Surrogate-model predictions for real and hypothetical materials.

Calculations on RaCu2S2 (No. 205) with ML-DFT-r2SCAN yield an isotope-pure κ_ph at T = 300 K, averaged over directions (BTE, r2SCAN) of 1.01 W/mK.
With ML-DFT-r2SCAN, we obtain for Pr3ErO6 (No. 148) an ε(0) of 13.8.